PdCoO2/Si (110) metal-semiconductor junction, with interfacial Ti; ML-DFT (r2SCAN); γ_int -4.56 J/m²
TiAl3/CdZnTe2 (001) metal-semiconductor junction; ML-DFT (r2SCAN); γ_int 0.97 J/m²
Ta/CdZnTe2 (001) metal-semiconductor junction; ML-DFT (r2SCAN); γ_int 0.77 J/m²
ScNi2Ga/ZnO (10-10) metal-semiconductor junction; ML-DFT (r2SCAN); γ_int -2.12 J/m²
WB2/β-Ga2O3 (-201) metal-semiconductor junction; ML-DFT (r2SCAN); γ_int 1.05 J/m²
PdSb2/ZnS (110) metal-semiconductor junction; ML-DFT (r2SCAN); γ_int 1.09 J/m²
ZrNi3/InAlAs2 (110) metal-semiconductor junction; ML-DFT (r2SCAN); γ_int 0.82 J/m²
NbCrN/GaSb (001) metal-semiconductor junction; ML-DFT (r2SCAN); γ_int 0.51 J/m²
ScCu2Ga/Si (111) metal-semiconductor junction, with interfacial Sn; ML-DFT (r2SCAN); γ_int 0.26 J/m²
Os/BAs (001) metal-semiconductor junction; ML-DFT (r2SCAN); γ_int 2.04 J/m²
Ca2N/InAlAs2 (001) metal-semiconductor junction; ML-DFT (r2SCAN); γ_int -0.78 J/m²
YIr/diamond (001) metal-semiconductor junction; ML-DFT (r2SCAN); γ_int 3.23 J/m²